{"formula": "Ca3P2", "sg": "R-3c, no. 167", "case": "(01-12)-oriented surface, from the bulk band edges", "xc": "ML-DFT (r2SCAN)", "valence band maximum below the vacuum level [eV]": 4.06}
{"formula": "Ce4V9SiSe14S", "sg": "P2/m", "case": "S migration by the vacancy mechanism, path: the easiest", "xc": "ML-r²SCAN on a learned potential's paths", "migration energy [eV]": 2.45}
{"formula": "Ti5Sn2F8", "sg": "Cmmm, no. 65", "case": "(010)-oriented surface", "xc": "ML-DFT (r2SCAN)", "γ_surf [J/m2]": 0.21}
{"formula": "LaBiSO6", "sg": "P-1, no. 2", "case": "Bi_La–La_Bi double antisite, charge: 0", "xc": "ML-DFT (r2SCAN)", "E_f (close antisite pair) [eV]": 0.59}